compound & space group & functional & result \\
\hline
Ag (110)/PbI$_{2}$ (0001) [4H polytype] interface & - & ML-r²SCAN+rVV10 & minimum atom–atom distance between film and substrate 2.97 Å \\
CaRh$_{2}$CP & Cmcm & ML-r²SCAN & elastic stiffness C44 54.4 GPa \\
SrMgAu$_{2}$Ge$_{2}$ & P$\bar{3}$m1 & ML-r²SCAN & dielectric loss factor ε″ at 633 nm wavelength 12.1 \\
Ca$_{2}$BiTaO$_{6}$ & P2$_{1}$/m & ML-r²SCAN+U & zero-point energy 56.7 meV atom⁻¹ \\